Estimates for ideal, clean interfaces

Pm-3m PrCd(110) on Fd-3m MgAl2O4(110) by surrogate r²SCAN+rVV10 (remark: this method failed a lab check: work of separation) → work of separation 1.65 J/m²
cubic TiC(100) on top of tetragonal BaHfN2(001) by surrogate r²SCAN+rVV10 (remark: this method failed a lab check: work of separation) → work of separation 1.16 J/m²
NiGe(210) covered by W(110) by surrogate r²SCAN+rVV10 (remark: this method has passed no lab check, and failed one on pairs that react) → work of separation 3.61 J/m²
spinel ZnAl2S4(110) on top of SiO2(100) [I-42d] by surrogate r²SCAN+rVV10 → work of separation 2.02 J/m²
cubic Laves phase PrPt2(100) on top of orthorhombic ZrPtGe(100) by surrogate r²SCAN+rVV10 → work of separation 3.96 J/m²
CsCl-type PrHg(110) on top of orthorhombic SiS2(100) by surrogate r²SCAN+rVV10 (remark: this method failed a lab check: work of separation) → work of separation 0.89 J/m²
Pm-3n Mo3Ge(100) on P63/mmc Co(10-10) by surrogate r²SCAN+rVV10 → work of separation 4.1 J/m²
cubic YZn(110) on top of cubic ScAuSn(110) by surrogate r²SCAN+rVV10 (remark: this method failed a lab check: work of separation) → work of separation 2.53 J/m²